Surrogate-model predictions

surrogate r²SCAN+rVV10 run on Ti5Si3(10-10)/SrO(100) (remark: this method failed a lab check: work of separation) finished: ideal work of separation = 1.7 J m⁻²
surrogate r²SCAN+rVV10 run on Ir(111) on Ca-ended CaTiO3(010) (orthorhombic perovskite structure) (remark: this method failed a lab check: a work of adhesion's change between two substrates) finished: ideal work of separation = 1.2 J m⁻²
surrogate r²SCAN+rVV10 run on VN(100)/Pt3Si(110) finished: ideal work of separation = 2 J m⁻²
surrogate r²SCAN+rVV10 run on TiSi2(111) (Fddd)/InS(010) (remark: this method failed a lab check: work of separation) finished: ideal work of separation = 1.3 J m⁻²
surrogate r²SCAN+rVV10 run on hexagonal YSi2(11-20)/TiH2(101) finished: ideal work of separation = 1.5 J m⁻²
surrogate r²SCAN+rVV10 run on YPt2(100)/HgIn(10-14) finished: ideal work of separation = 2.3 J m⁻²
surrogate r²SCAN+rVV10 run on YGe3(001)/Al(111) finished: ideal work of separation = 1.6 J m⁻²
surrogate r²SCAN+rVV10 run on Al3Sc(111) deposited on orthorhombic perovskite-structured CaZrO3(001) (remark: this method failed a lab check: a work of adhesion's change between two substrates) finished: ideal work of separation = 1.3 J m⁻²
surrogate r²SCAN+rVV10 run on P-4m2 AlInAs2(100) [zincblende (110)] on Cmc21 SrBi2Ta2O9(100) finished: ideal work of separation = 1.3 J m⁻²
surrogate r²SCAN+rVV10 run on Ga(010) deposited on Ti-ended 211 MAX-structured Ti2SC(0001) (remark: this method has passed no lab check, and failed one on pairs that react) finished: ideal work of separation = 3.4 J m⁻²
surrogate r²SCAN+rVV10 run on TiSi2(010) (Fddd)/trigonal SiO2(10-10) (remark: this method failed a lab check: work of separation) finished: ideal work of separation = 2.1 J m⁻²
surrogate r²SCAN+rVV10 run on YGa2(0001)/CaAg(001) finished: ideal work of separation = 1.8 J m⁻²